Machine-learning estimates, not calculations

4H-SiC, Fe_C–Be_Si by estimated HSE => binding energy of the complex (positive if bound) for (Be_Si-Fe_C)^{0} formed from Be_Si^{-1} + Fe_C^{+1} 3.48 eV
theta-Al2O3 [C2/m], Cl on O's site next to W on Al's site by ML-estimated HSE => binding energy of the complex (positive if bound) for p-type limit, EF = Ev -1.31 eV
wurtzite GaN, Si_N–As_Ga by ML-HSE => binding energy of the complex (positive if bound) for neutral defects 2.69 eV
molybdenite (MoS2) [No. 194], Mo_i–Ta_Mo by surrogate HSE => binding energy of the complex (positive if bound) for (Ta_Mo-Mo_i)^{+1} formed from Ta_Mo^{-1} + Mo_i^{+2} 1.1 eV
HfO2 [No. 29], Sc_Hf–Cd_Hf by ML-estimated HSE => binding energy of the complex (positive if bound) for n-type limit, EF = Ec -0.26 eV
β-Ga2O3, Zr_Ga–Sr_Ga by surrogate HSE => binding energy of the complex (positive if bound) for (Sr_Ga-Zr_Ga)^{+1} formed from Sr_Ga^{0} + Zr_Ga^{+1} 0.22 eV
c-Si, Ni_i–Ge_Si by ML-estimated HSE => binding energy of the complex (positive if bound) for (Ge_Si-Ni_i)^{0} formed from Ge_Si^{0} + Ni_i^{0} -0.07 eV
CuAu-I ordered InGaAs2 [P-4m2], Zn on Ga's site next to interstitial N, an ordered alloy by ML-predicted HSE => binding energy of the complex (positive if bound) for neutral defects 0.87 eV